Rough figures, taken from calculations and perturbed at random.

We report the approximate r²SCAN+rVV10 work of separation for an YP(100)/rhombohedral MoS2(0001) junction (remark: this method failed a lab check: work of separation) as about 0.09 J/m².
System: Tl(0001) on O-ended PdCoO2(0001) (delafossite structure); functional: approximate r²SCAN+rVV10; work of separation: 2.0 J/m².
We report the approximate r²SCAN+rVV10 work of separation for R-3 Mo3Te4(10-11) on Pmc21 ScAlN2(010) [wurtzite (10-10)] (remark: this method failed a lab check: work of separation) as about 1.17 J/m².
The work of separation that approximate r²SCAN+rVV10 assigns to the HfC(001)–Y(0001) interface is about 2.79 J/m².
Density functional theory with approximate r²SCAN+rVV10 puts the work of separation for the LiGaO2(010)–Pd(111) interface (remark: this method failed a lab check: a work of adhesion's change between two substrates) at 1.6 J/m².
System: a SiO2(110) (I-42d)/Sb2Te2Se(0001) junction; functional: approximate r²SCAN+rVV10; work of separation: about 0.80 J/m².
The value we adopt for the approximate r²SCAN+rVV10 work of separation of the C49-structured TiSi2(010)–Ga(010) interface is about 2.24 J/m².
Here the work of separation for a Ta2AlC(0001)/InGaN2(100) [wurtzite (11-20)] junction (remark: this method failed a lab check: work of separation) is given by approximate r²SCAN+rVV10 as 3.95 J/m².
Approximate r²SCAN+rVV10 work of separation for a Sc3InN(100)/Y2BiO2(001) junction: 2.39 J/m².
Here the work of separation for P42/mnm GeO2(110) on Pmc21 AlInN2(010) [wurtzite (10-10)] is given by approximate r²SCAN+rVV10 as about 0.96 J/m².
The entry for a Cu3Ge(100)/4H SiC(10-10) junction (remark: this method failed a lab check: work of separation) records the approximate r²SCAN+rVV10 work of separation as about 2.19 J/m².
For a BaB2Se6(001)/Pb2O3(100) junction, the work of separation at the approximate r²SCAN+rVV10 level of theory is 0.28 J/m².
We report the approximate r²SCAN+rVV10 work of separation for F-43m InAs(111)A on P-3m1 CaMg2As2(0001) as about 0.78 J/m².
Q: What is the approximate r²SCAN+rVV10 work of separation for the CoSi(110)–Mg(0001) interface? A: 1.75 J/m².
